Machine-learning estimates, not calculations

formula; theory; remark; work of separation [J/m²]
CuNbO3(110)/BaS(100); surrogate r2SCAN+rVV10; -; 0.96
Tc(0001)/Li3Sb(100); surrogate r2SCAN+rVV10; this method failed a lab check: work of separation; 1.9
Ag(111)/Cu2CdSiTe4(110); surrogate r2SCAN+rVV10; this method failed a lab check: work of separation; 0.84
ZnSnAs2(110)/Rb2TeCl6(110); surrogate r2SCAN+rVV10; -; 0.48
Ti4O5(001)/ZrB2(10-11); surrogate r2SCAN+rVV10; -; 2.89
I4/mcm Ta2B(001) on F-43m InP(100); surrogate r2SCAN+rVV10; this method failed a lab check: work of separation; 3.65
Sr-terminated SrZrO3(010) covered by V(110); surrogate r2SCAN+rVV10; this method failed a lab check: a work of adhesion's change between two substrates; 1.47
LaCu2(10-10)/RbSmO2(10-14); surrogate r2SCAN+rVV10; this method failed a lab check: work of separation; 0.99